Crystal; Space group; Case; Method; Remark; Result
Ag1 Ga1 Te3 Zn1; Cm, No. 8; N-for-Te substitution; ML-r²SCAN+rVV10 with HSE06 band edges; further charges may be stable; transition level above valence band (0/-1) 0.0 eV
As3 Er1 Pd4(102); P4/mmm, No. 123; -; ML-RPBE; -; adsorption energy of H by RPBE 0.2 eV